These calculated values have been blurred a little, so none is exact

formula; symmetry; case; method; remark; result
wurtzite GaN; P63mc; Mg diffusing interstitially, doubly positive; approximate HSE06; -; three-dimensional migration energy 2.2 eV
α-quartz SiO2; -; F-Al pair (F(i)–Al(Si)); approximate HSE06; "Al_Si–F_i(0) can rearrange into a lower defect; Al_Si–F_i can rearrange into a lower defect"; (0/-) acceptor level above the valence band 2.64 eV